Surrogate-model predictions

ML-estimated HSE06 run on rhombohedral LaAlO3 [R-3c], gold diffusing interstitially, q = -1 finished: migration barrier = 1.12 eV
estimated HSE06 run on 3C-SiC [F-43m], rhenium diffusing interstitially, q = 0 finished: migration barrier = 2.06 eV
ML-HSE06 run on ZnSe, hafnium diffusing interstitially, q = 0 finished: migration barrier = 1.29 eV
ML-estimated r²SCAN run on bixbyite Sc2O3 [Ia-3], silver diffusing interstitially, q = +2 finished: migration barrier = 1.64 eV
ML-r²SCAN run on GaSb, vacancy-mediated lanthanum diffusion on the gallium sublattice, q = -3 finished: migration barrier = 2.21 eV
ML-predicted r²SCAN run on rhombohedral YOF [R-3m], arsenic diffusing interstitially, q = +3 finished: migration barrier = 1.73 eV
ML-r²SCAN run on Ni, vacancy-mediated ruthenium diffusion on the nickel sublattice finished: migration barrier = 1.42 eV
surrogate r²SCAN run on monoclinic HfO2 [P21/c], vacancy-mediated selenium diffusion on the oxygen sublattice, q = -2 finished: migration barrier = 3.63 eV
ML-predicted r²SCAN run on wurtzite BeO [P63mc], germanium diffusing interstitially, q = 0 finished: migration barrier = 0.92 eV
ML-estimated r²SCAN run on fluorite-type NiSi2 [Fm-3m], vacancy-mediated tungsten diffusion on the nickel sublattice finished: migration barrier = 3.33 eV
surrogate HSE06 run on ZrSiO4 [I41/amd], C migration by the interstitial mechanism, zircon-type, charge +2 finished: migration barrier = 1.62 eV
ML-estimated r²SCAN run on InP, hafnium diffusing interstitially, q = +1 finished: migration barrier = 1.48 eV
ML-predicted r²SCAN run on rhombohedral LiTaO3 [R3c], iodine diffusing interstitially, q = -1 finished: migration barrier = 1.14 eV
ML-r²SCAN run on diamond-cubic C [Fd-3m], vacancy-mediated manganese diffusion on the carbon sublattice, q = 0 finished: migration barrier = 7.46 eV
ML-r²SCAN run on tetragonal ZrO2 [P42/nmc], platinum diffusing interstitially, q = +4 finished: migration barrier = 2.93 eV
estimated HSE06 run on HfSiO4 [I41/amd], P migration by the vacancy mechanism, zircon-type, on O's site, paired with a vacancy of O, charge +3 finished: migration barrier = 2.54 eV
estimated r²SCAN run on Si2N2O [Cmc21], Mo migration by the interstitial mechanism, orthorhombic, charge 0 finished: migration barrier = 0.8 eV
surrogate HSE06 run on Si3N4 [P63/m], Ta migration by the interstitial mechanism, β-phase, charge 0 finished: migration barrier = 1.07 eV
ML-predicted r²SCAN run on Pt, vacancy-mediated indium diffusion on the platinum sublattice finished: migration barrier = 1.64 eV
ML-estimated r²SCAN run on α-quartz GeO2 [P3121], selenium diffusing interstitially, q = 0 finished: migration barrier = 0.98 eV
ML-HSE06 run on anatase TiO2 [I41/amd], zinc diffusing interstitially, q = 0 finished: migration barrier = 0.87 eV
ML-estimated HSE06 run on AlN, molybdenum diffusing interstitially, q = +3 finished: migration barrier = 2.21 eV
ML-r²SCAN run on AlAs, nitrogen diffusing interstitially, q = -2 finished: migration barrier = 1.58 eV
ML-r²SCAN run on Ga2O3 [C2/m], Ag migration by the vacancy mechanism, β-phase, on Ga's site, paired with a vacancy of Ga, charge -4 finished: migration barrier = 1.94 eV